{"compound": "AgSc5S8", "space_group": "F-43m", "system": "at 300 K", "method": "ML-r2SCAN+rVV10", "monoisotopic lattice thermal conductivity [W/(m·K)]": 3.10}